| Compound | Theory | Remark | Electron barrier [eV] |
|---|---|---|---|
| a-Ti0.7Sr0.3O1.7/1L-MoS2 | ML-r2SCAN with hybrid band edges | a learned potential made the glass; this method failed a lab check | 2.0 |
| amorphous Ge0.9Sm0.1O1.19N0.51 on monolayer MoS2 | ML-r2SCAN with hybrid band edges | a learned potential made the glass; this method failed a lab check; 4f levels left out | 0.7 |
| a-Sc0.5Ta0.5O1.22N0.52/1L-MoS2 | ML-r2SCAN with hybrid band edges | a learned potential made the glass; this method failed a lab check | 1.4 |
| a-Ta0.8Y0.2O2.3/GaN | ML-r2SCAN with hybrid band edges | a learned potential made the glass; this method failed a lab check | 1.4 |
| a-Sc0.9Si0.1O1.55/1L-MoTe2 | ML-r2SCAN with hybrid band edges | a learned potential made the glass; this method failed a lab check | 2.3 |
| amorphous Ba0.9La0.1O1.05 on 4H-SiC | ML-r2SCAN with hybrid band edges | a learned potential made the glass; this method failed a lab check | -0.5 |
| a-Tb0.9Ti0.1O1.55/GaN | ML-r2SCAN with hybrid band edges | a learned potential made the glass; this method failed a lab check; 4f levels left out | 1.4 |
| a-La0.9Tm0.1O1.5/1L-WS2 | ML-r2SCAN with hybrid band edges | a learned potential made the glass; this method failed a lab check; 4f levels left out | 3.4 |
| amorphous Hf0.8B0.2O1.9 on InAs | ML-r2SCAN with hybrid band edges | a learned potential made the glass; this method failed a lab check | 3.6 |
| a-La0.7Zn0.3O1.16N0.13/Ge | ML-r2SCAN with hybrid band edges | a learned potential made the glass; this method failed a lab check | 2.0 |
| a-Mg0.5Ti0.5O1.29N0.14/4H-SiC | ML-r2SCAN with hybrid band edges | a learned potential made the glass; this method failed a lab check | -0.3 |
| a-Hf0.6Ta0.4O1.34N0.57/GaN | ML-r2SCAN with hybrid band edges | a learned potential made the glass; this method failed a lab check | 0.8 |
| a-Sr0.7Ga0.3O1.15/SiGe3 | ML-r2SCAN with hybrid band edges | a learned potential made the glass; this method failed a lab check | 1.5 |
| a-Sr0.6Ge0.4O0.85N0.37/InGaAs2 | ML-r2SCAN with hybrid band edges | a learned potential made the glass; this method failed a lab check | 1.7 |
| a-Sn0.8B0.2O1.38N0.35/1L-MoS2 | ML-r2SCAN with hybrid band edges | a learned potential made the glass; this method failed a lab check | 0.1 |
| a-Si0.7Ga0.3O1.85/InGaP2 | ML-r2SCAN with hybrid band edges | a learned potential made the glass; this method failed a lab check | 2.4 |
| a-SmO0.91N0.39/GaAs | ML-r2SCAN with hybrid band edges | a learned potential made the glass; this method failed a lab check; 4f levels left out | 1.0 |
| amorphous Si2Ta2O9 on InSb | ML-r2SCAN with hybrid band edges | a learned potential made the glass; this method failed a lab check | 2.9 |
| a-Ga0.9Nb0.1O1.6/1L-WSe2 | ML-r2SCAN with hybrid band edges | a learned potential made the glass; this method failed a lab check | -0.4 |
| a-Si0.6Al0.4O1.1N0.47/GaN | ML-r2SCAN with hybrid band edges | a learned potential made the glass; this method failed a lab check | 3.1 |
| a-Al0.6Ti0.4O0.38N0.88/GaSb | ML-r2SCAN with hybrid band edges | a learned potential made the glass; this method failed a lab check | 0.9 |
| a-Si0.6Ga0.4O1.1N0.47/InAs | ML-r2SCAN with hybrid band edges | a learned potential made the glass; this method failed a lab check | 3.1 |
| a-Bi2O3/1L-WS2 | ML-r2SCAN with hybrid band edges | a learned potential made the glass; this method failed a lab check | 0.7 |
| a-Al0.8B0.2O1.5/Ge | ML-r2SCAN with hybrid band edges | a learned potential made the glass; this method failed a lab check | 3.2 |
| amorphous ZrO2 on monolayer WS2 | ML-r2SCAN with hybrid band edges | a learned potential made the glass; this method failed a lab check | 1.4 |
| a-Ca0.9Mg0.1O/Si3Ge | ML-r2SCAN with hybrid band edges | a learned potential made the glass; this method failed a lab check | 1.4 |
| a-Si0.6Ga0.4O1.8/Ge | ML-r2SCAN with hybrid band edges | a learned potential made the glass; this method failed a lab check | 2.6 |
| amorphous Si0.7Ce0.3O1.71N0.19 on GaN | ML-r2SCAN with hybrid band edges | a learned potential made the glass; this method failed a lab check | 2.2 |
| a-NbTaO5/InGaAs2 | ML-r2SCAN with hybrid band edges | a learned potential made the glass; this method failed a lab check | 1.6 |
| a-Ti0.6Hf0.4O1.45N0.36/GaAs | ML-r2SCAN with hybrid band edges | a learned potential made the glass; this method failed a lab check | 0.6 |
| a-Mn0.6Hf0.4O2/1L-WS2 | ML-r2SCAN with hybrid band edges | a learned potential made the glass; this method failed a lab check | 0.2 |
| a-Y0.6Ca0.4O1.3/4H-SiC | ML-r2SCAN with hybrid band edges | a learned potential made the glass; this method failed a lab check | -0.3 |